Machine-learning estimates for materials that may not exist:

We ran ML-r²SCAN on Tb3Y2BiRh6 (space group Cmmm) and found that its plasma frequency is 3.3 eV.

We ran ML-r²SCAN on amorphous SiO2/HfO2 with an oxide layer of 75% Ac and 25% Eu (remark: a learned potential made the glass; this method failed a lab check; the HfO2 is largely crystalline) and found that its threshold shift is -0.59 V.

We ran ML-r2SCAN+rVV10 on Fr3LiNp2Te6 (space group Pbcn) and found that its hole mass is 2.5 m_e.

We ran ML-r2SCAN+rVV10 on the S–O exchange defect in rhombohedral GeOS (space group No. 160) (charge: 0) and found that its energy to exchange two nearby atoms is 1.6 eV.

When NaLu2Se3 (space group P63/mmc) is calculated with ML-r2SCAN+D4, the estimated band gap is 0.0 eV.

When the (21-2) surface of NaInW2O8 (space group P2/c) (from the bulk band edges) is calculated with ML-r²SCAN, the ionization energy is 8.1 eV.

We ran ML-r2SCAN+rVV10 on MoC(11-20) on top of MgCl2(0001) (remark: this method failed a lab check) and found that its work of separation is 0.3 J/m².

We ran ML-r²SCAN on Ni3Tc on amorphous HfSiO4 (remark: a learned potential made the glass; this method failed a lab check) and found that its effective work function is 4.6 eV.

We ran ML-HSE on LaY2N3 (space group C2/m) and found that its formation energy is -1.6 eV/atom.

We ran ML-r2SCAN+U+rVV10 on triclinic Sn12H18Mn3N4O18 (space group No. 2) and found that its shear modulus is 19 GPa.

When cubic Ca12Be17O29 (space group No. 216) is calculated with ML-r²SCAN, the electronic permittivity by r2SCAN is 2.9.

We ran ML-r2SCAN, quasi-harmonic to first order on hexagonal Si8NiCl3 (space group No. 180) and found that its mean linear thermal expansion at 300 K by r2SCAN is 10 10⁻⁶/K.